ML estimates for materials that may not exist (not simulated directly):

P6/mmm La10Si8O3(10-10) on P63mc AlN(11-20) by ML-r²SCAN+rVV10 (remark: this method failed a lab check) → interface separation energy 1.64 J m-2